According to ML-r2SCAN meta-GGA, amorphous Ti52Ca43Mo5 (remark: a learned potential made the glass; the modulus is about 15% above a fully relaxed glass's) has a Young's modulus of 31.2 GPa.
At the ML-r2SCAN+rVV10 level, non-crystalline Ge28As12Te30Se30 (remark: a learned potential made the glass) shows a Young's modulus of 20.0 GPa.